Surrogate-model predictions

formula	theory	remark	work of separation W_sep [J/m²]
hexagonal ZrNi3(0001) deposited on cubic CdTe(111)B	ML-r2SCAN+rVV10	this method failed a lab check: work of separation	1.92
tetragonal YSi2(001) deposited on cubic Li2O(111)	ML-r2SCAN+rVV10	this method failed a lab check: work of separation	0.73
cubic VIr3(100) deposited on cubic Cu3TaSe4(110)	ML-r2SCAN+rVV10	this method failed a lab check: work of separation	2.73
hexagonal TiSe(10-10) deposited on tetragonal Pt2Si(112)	ML-r2SCAN+rVV10	-	1.4
orthorhombic OsP2(101) deposited on tetragonal BiOBr(001)	ML-r2SCAN+rVV10	-	0.25
TiAl(101)/B-ended CuAl2-structured Ta2B(001)	ML-r2SCAN+rVV10	this method has passed no lab check, and failed one on pairs that react	4.39
I4/mcm Nb5Si3(101) on Pm-3m TmTl(110)	ML-r2SCAN+rVV10	-	2.71
K(110) on C(110) (diamond structure)	ML-r2SCAN+rVV10	this method failed its lab check	1.35